Estimates, from a fitted model

For each compound: ML-estimated static dielectric constant; ML-estimated linear coefficient of thermal expansion [×10⁻⁶ K⁻¹]; ML-estimated bulk modulus [gigapascals]; ML-estimated mean atomic volume [Å³]; ML-estimated formation enthalpy [eV/atom]
CaFe4O7: 17.8 10 161 11.23 -1.99
GdTiNbO6: 31.4 7.2 152 12.24 -3.34
Ba6Nd3Ge2Br3O13: 13.7 14 73 19.78 -3.01
Pb2H3BrO6: 15.2 27 40.2 13.59 -0.85
HfZnO3: 20.2 7.9 184 11.45 -3.00
K4Re2OCl10: 7.5 33 17.8 26.1 -1.57
InZrTaO6: 26.7 4.9 193 12.06 -3.01
monoclinic CaZrTa2O8 (P2/c): 22.1 7.4 152 12.14 -3.40
Bi0.51Y0.49VO4: 24.5 6.7 115 13.59 -2.53
TmScO3: 23.3 9 176 12.08 -3.94
CdMnTeO6: 12.6 7.4 134 11.86 -1.49
Ba3LaI3O12: 11.7 20 51 18.12 -1.99
Sr5Ta2As2O15: 16.3 9 94 14.25 -2.92
La2FeSrO6: 23.2 11 120 13.76 -3.02
Ba6La2Ta6Bi2O27: 52 10 109 14.89 -3.11
FeLa2S4: 21.7 12 74 22.5 -1.94